Approximate values: calculated results with some random noise added.

The approximate r2SCAN+rVV10 data give the work per unit area to rigidly separate the interface for platinum(111)/ML palladium disulfide (remark: the sheet didn't stay whole) as about 2.11 J/m².
Density functional theory with approximate r²SCAN puts the unrelaxed W<sub>ad</sub> for hafnium oxide covered by crystalline WAlC<sub>2</sub> (remark: a learned potential made the glass) at 1.74 J/m².
Approximate r2SCAN+rVV10 work per unit area to rigidly separate the interface for molybdenum(100)/ML arsenene (remark: the sheet didn't stay whole): 5.32 J/m².
Approximate r2SCAN+rVV10 work per unit area to rigidly separate the interface for nickel(111)/ML platinum ditelluride: about 2.1 J/m².
According to approximate r²SCAN, the unrelaxed W<sub>ad</sub> for alumina covered by Bi<sub>3</sub>W (remark: a learned potential made the glass) equals 0.85 J/m².
The unrelaxed W<sub>ad</sub> for hafnium silicate covered by Pt<sub>3</sub>Ta (remark: a learned potential made the glass), according to approximate r²SCAN, is 1.0 J/m².
In the approximate r²SCAN description of crystalline HfNbN2 on amorphous HfO2 with 4.5 O/nm² between them (remark: a learned potential made the glass), the unrelaxed W<sub>ad</sub> is about 4.85 J/m².
The approximate r²SCAN value of the unrelaxed W<sub>ad</sub> for hafnium oxide covered by largely disordered lutetium, with 4.5 interfacial O atoms per nm² (remark: a learned potential made the glass) is about 4.2 J/m².
Evaluating the unrelaxed W<sub>ad</sub> for hafnium silicate covered by Ta<sub>3</sub>W (remark: a learned potential made the glass) with approximate r²SCAN gives 2.36 J/m².
For zirconia covered by crystalline Ta<sub>3</sub>AlN<sub>4</sub>, with 4.5 interfacial O atoms per nm² (remark: a learned potential made the glass), the unrelaxed W<sub>ad</sub> at the approximate r²SCAN level of theory is 5.3 J/m².
For the unrelaxed W<sub>ad</sub> of crystalline NbTi on amorphous HfO2 (remark: a learned potential made the glass), approximate r²SCAN yields 3.63 J/m².
With the approximate r²SCAN functional, the unrelaxed W<sub>ad</sub> for crystalline AuRu on amorphous HfO2 with 4.5 O/nm² between them (remark: a learned potential made the glass) works out to about 1.78 J/m².
If approximate r2SCAN+rVV10 is used for tungsten(100)/ML tin disulfide (remark: the sheet didn't stay whole), the resulting work per unit area to rigidly separate the interface is 7.9 J/m².
In the approximate r²SCAN description of hafnium oxide covered by largely disordered Cr<sub>3</sub>Y, with 2 interfacial O atoms per nm² (remark: a learned potential made the glass), the unrelaxed W<sub>ad</sub> is 3.36 J/m².
Here the work per unit area to rigidly separate the interface for 1T-TaSe<sub>2</sub>/ML MoSi<sub>2</sub>N<sub>4</sub> is given by approximate r2SCAN+rVV10 as about 0.90 J/m².
The approximate r²SCAN number for the unrelaxed W<sub>ad</sub> of alumina covered by Ti<sub>3</sub>Zr (remark: a learned potential made the glass) is 4.6 J/m².
